Machine-learning estimates, not calculations

Task: estimate the estimated r2SCAN+rVV10 result for K(111) deposited on VIr3(100).
Answer: work of separation 1.46 J/m²